| Crystal | Space group | Case | Theory | Remark | Formation energy with Fermi level at valence band top (charge +1) [eV] |
|---|---|---|---|---|---|
| RbSc7Te2S12O5 | P-31c | interstitial S, in the growth that favours it most | ML-r²SCAN with HSE06 band edges | further charges may be stable | 0.8 |
| tetragonal BaN2Zr | P4/nmm | Ho_Ba center, growth conditions giving the lowest defect formation energy | ML-r²SCAN with HSE06 band edges | further charges may be stable | -0.4 |
| tetragonal MgS4Zn3 | I-42m | Mn_Mg center, growth conditions giving the lowest defect formation energy | ML-r²SCAN with HSE06 band edges | further charges may be stable | -0.6 |
| hexagonal InP | P63mc | Zr_In center, growth conditions giving the lowest defect formation energy | ML-r²SCAN+rVV10 with HSE06 band edges | further charges may be stable | 1.0 |
| monoclinic NOS2Y3 | C2/m | Mg_Y center, growth conditions giving the lowest defect formation energy | ML-r²SCAN with HSE06 band edges | further charges may be stable | 2.0 |
| AlBi7Se24 | P-1 | As on Se's site, in the growth that favours it most | ML-r²SCAN+rVV10 with HSE06 band edges | further charges may be stable | 0.7 |
| Bi2O2(SO4) | C2/c | Cl on O's site, in the growth that favours it most | ML-r²SCAN with HSE06 band edges | further charges may be stable | -0.3 |
| tetragonal AsBaFMg | P4/nmm | Al_Mg center, growth conditions giving the lowest defect formation energy | ML-r²SCAN with HSE06 band edges | further charges may be stable | -1.4 |
| monoclinic Cd2STe | Cm | S_Cd center, growth conditions giving the lowest defect formation energy | ML-r²SCAN with HSE06 band edges | further charges may be stable | 2.2 |
| cubic NaS3SiSr3 | I-43m | V_S center, growth conditions giving the lowest defect formation energy | ML-r²SCAN with HSE06 band edges | further charges may be stable | 0.0 |
| orthorhombic AgScSe2 | P212121 | Sr_Ag center, growth conditions giving the lowest defect formation energy | ML-r²SCAN+rVV10 with HSE06 band edges | further charges may be stable | 0.8 |
| orthorhombic MgNb2O6 | Pbcn | Ti_Nb center, growth conditions giving the lowest defect formation energy | ML-r²SCAN with HSE06 band edges | further charges may be stable | 0.3 |
| LaMg3Bi3 | R-3 | Al on Mg's site, in the growth that favours it most | ML-r²SCAN+rVV10 with HSE06 band edges | further charges may be stable | 0.1 |
| cubic NSc | Fm-3m | H_i center, growth conditions giving the lowest defect formation energy | ML-r²SCAN with HSE06 band edges | further charges may be stable | 0.7 |
| rhombohedral AlGaSb2 | R3m | Co_Al center, growth conditions giving the lowest defect formation energy | ML-r²SCAN+rVV10 with HSE06 band edges | further charges may be stable | 2.3 |
| YNbO4 | Fmm2 | Nb on Y's site, in the growth that favours it most | ML-r²SCAN with HSE06 band edges | further charges may be stable | -2.7 |